Surrogate-model predictions for known or invented materials (not first-principles results).

According to ML-HSE06+SOC, the Zn0.5Mg0.5S0.375Se0.625–ZnSe heterointerface, coherently strained to (110)-oriented GaAs (remark: this method failed a lab check) has a conduction band lineup (second layer measured from the first layer) of -0.22 eV.
According to ML-r2SCAN, a film of crystalline YZrN2 on amorphous ZrO2 (remark: a learned potential made the glass; this method failed a lab check) has an effective metal work function of 3.41 eV.
At the ML-r2SCAN+rVV10 with HSE06 band edges level, I4/m Nb5Se4(100) on I4/mmm Bi2O2Te(103) (remark: this method failed a lab check) shows an electron barrier height of -0.48 eV.
According to ML-r2SCAN, Ca4Y2Mn3Al9 (C2/m) has a bulk resistivity at room temperature of 84 μΩ·cm.
At the ML-r2SCAN+rVV10 level, triclinic VRbH2Cl8 (P-1, triclinic) shows an average electron effective mass of 5.1 m_e.
At the ML-r2SCAN level, a (001) slab of orthorhombic CoPdTb (Imma, orthorhombic) shows a workfunction of 3.45 eV.
At the ML-r2SCAN level, rhombohedral CoNdO3 (R-3c, rhombohedral) shows a bulk elastic modulus of 210 GPa.
According to ML-HSE06, RaV2O6 (Pnma) has a predicted VBM–CBM gap of 4.32 eV.
At the ML-r2SCAN+rVV10 with HSE06 band edges level, a Ta(100) contact to antimonene monolayer (remark: this method failed a lab check) shows an electron barrier height of 1.18 eV.
At the ML-r2SCAN level, tetragonal Cr15Ge7B2Rh9 (I-42m, tetragonal) shows a plasma frequency of 1.60 eV.
At the ML-HSE06 level, Ba(HF2)2 (Fddd) shows a predicted VBM–CBM gap of 9.66 eV.
At the ML-r2SCAN level, a dilute Ag solute in Zn (I4/mmm) shows a heat of solution with respect to the pure elemental solute of 0.28 eV.
According to ML-r2SCAN+rVV10, cubic CdSe (F-43m, cubic) (temperature: 300) has a mean κ_lat at 300 K with no phonon–isotope scattering (r2SCAN phonon BTE) of 7.3 W m⁻¹ K⁻¹.
According to ML-r2SCAN+rVV10 with HSE06 band edges, a Cl dopant on a Se site in monoclinic Al2Si5Te5Se7 (P2/c, monoclinic) (remark: further charges may be stable) has a (+1/0) CTL above the VBM of 1.16 eV.
At the ML-r2SCAN+rVV10 with HSE06 band edges level, P-3m1 MgI2(0001) on Fd-3m Si(111) shows a valence band lineup (film measured from the substrate) of -1.83 eV.
According to ML-r2SCAN+rVV10 with HSE06 band edges, the hexagonal Zr(0001)/α-Zn2SiO4(21-31) interface (remark: this method failed a lab check) has an electron barrier height of 0.60 eV.